- Cs3Ga7Cu9BiO21 (space group P-1): ML-r2SCAN, without spin-orbit coupling, averaged at 300 K, over all directions mean hole mass 16.9 mₑ
- Al$_{0.375}$Ga$_{0.625}$As/ZnSe$_{0.9375}$Te$_{0.0625}$ interface, pseudomorphic on GaAs(110): ML-HSE06 with spin–orbit coupling (remark: this method failed a lab check) hole barrier from the first layer into the second 0.65 eV
- CoY$_{2}$O$_{4}$ (space group Fd$\bar{3}$m): ML-HSE06 hybrid DFT formation energy -2.95 eV per atom
- glassy Hf$_{0.7}$Zn$_{0.19}$La$_{0.11}$O$_{x}$: ML-r2SCAN+rVV10 (remark: a learned potential made the glass) density 8.58 g/cm³